Rough figures, taken from calculations and perturbed at random.

Entry for a substitutional B impurity (Ge or Si site) at the Ge-on-Si(110) interface (1.59·10¹⁴ at./cm²): approximate DFT-HSE06 segregation energy (from the interior of Si) = -0.40 eV.
Using approximate r²SCAN+rVV10 with HSE06 band edges, we find that the valence offset (film less substrate) for Fd-3m C(110) on I23 Bi12GeO20(110) is about 0.46 eV.
As for interstitial cobalt diffusion in zircon-type HfSiO4 (#141, net charge 0, unpaired electrons: 1), the upper bound on the migration barrier (in all three dimensions) with approximate DFT-r2SCAN comes out at 2.09 eV.
Within the approximate PBE0 approximation, the transition level above valence band (+4/+3) for the Zr_{Al}–V_{N} pair in AlN (remark: Zr_Al–v_N(+4) may not be converged; at or just beyond a band edge in HSE06) takes the value about -0.03 eV.
Next is Ni migration by the vacancy mechanism in Cu (Fm-3m, fcc, on Cu's site, paired with a vacancy of Cu), where approximate DFT-r2SCAN puts the solute-vacancy binding energy (positive if they attract) at 0.0 eV.
The approximate DFT-r2SCAN value of the segregation energy (from the interior of Si) for Si0.5Ge0.5 on (111) Si with In substitution for either Ge or Si at the interface (1.95·10¹⁴ at./cm²) (remark: the alloy is an ordered stand-in) is -0.3 eV.
Within the approximate r²SCAN+rVV10 with HSE06 band edges approximation, the electron barrier for Mo(110) on Al2O3(01−12) (corundum structure) takes the value 3.4 eV.
The transition level below conduction band (0/-2) that approximate DFT-HSE06 assigns to Al on Si's site next to interstitial K in alpha-quartz SiO2 (P3221) (remark: the host may rearrange around Al_Si–K_i(-2); some electrons of Al_Si–K_i(-2) may be the host's own) is 0.59 eV.
With approximate r²SCAN (Ansatz, on VASP's structure), the segregation energy from the bulk for substitutional P on Si site 1 of plane 3, with 4 Si nearest neighbors, in sample 3 of an amorphous Pt0.50Si0.50 contact to Si is about -0.94 eV.
We consider the Be_{Ga}–F_{O} pair in monoclinic Ga2O3, for which the approximate DFT-r2SCAN lowest energy found relative to the nearest pair (charge 0, 4.49 Å apart) is about 0.88 eV.
